* KGaF4 (P-62m): ML-r²SCAN+U Young's modulus 60 GPa
* Pa3Mn9Ga15PbS33 (P212121): ML-r²SCAN Young's modulus 64 GPa
* SrNiSn2 (Cmcm): ML-r²SCAN Young's modulus 83 GPa
* Ta12GaPd3Pb2 (I422): ML-r²SCAN Young's modulus 181 GPa
* CsNa2Tl2GaS4 (P21/c): ML-r²SCAN+rVV10 Young's modulus 25 GPa
* MgNb2Si4O14 (Pmc21): ML-r²SCAN Young's modulus 108 GPa
* NbGaB2 (Cmcm): ML-r²SCAN Young's modulus 343 GPa
* Sr6AlInSi2 (R-3m): ML-r²SCAN+rVV10 Young's modulus 45 GPa